# ML estimates for known or invented materials (not first-principles results)

ML-SCAN predicts that MgAlSiN3 (Cc) has a formation energy per atom of -1.5 eV/atom. ML-r2SCAN+rVV10 gives the MgGa2S4 bilayer (remark: this method failed a lab check) a work of separation W_sep of 0.25 J m⁻². ML-r2SCAN+rVV10 with HSE06 band edges predicts that Ti(0001) on CaF2(111) (fluorite structure) has a Φ_Bn of 2.4 eV. ML-GW (G0W0 from r2SCAN) gives Ag2BeSiS4 (Pc) an estimated VBM–CBM gap of 3.8 eV. ML-r2SCAN predicts that the interface between TaAl3 and β-Ga2O3(100) has an interfacial energy per unit area (γ_int) of -2.7 J m⁻². ML-r2SCAN predicts that a neutral V_Si center in Pd4AlSi (Pmc21) (Si-rich) has a formation energy E_f of 2.4 eV. ML-r2SCAN gives the (100) surface of Ca2La6YNi3Zn9 (C2/m) a work function φ of 3.0 eV. ML-r2SCAN gives the (100) surface of Cu2Zn2SnS2Cl2 (I-4m2) an ionization potential of 5.1 eV. an ML model of the study of adsorption in HSE06 (starting from r2SCAN's structures) predicts that the (130) LaAl2O4 surface (Cmcm) has a CH3 adsorption energy (HSE06) of 0.0 eV. ML-r2SCAN+rVV10 gives C8H2Cl3NO4Pd (P31) a modulus of rigidity (G) of 6 GPa. ML-r2SCAN gives Ti2Co2AlGe (P-4m2) a bulk modulus B_0 of 155 GPa. ML-r2SCAN+rVV10 with HSE06 band edges gives Fm-3m Al(111) on P4/nmm LaOF(001) (remark: this method failed a lab check) a Φ_Bn of 2.5 eV.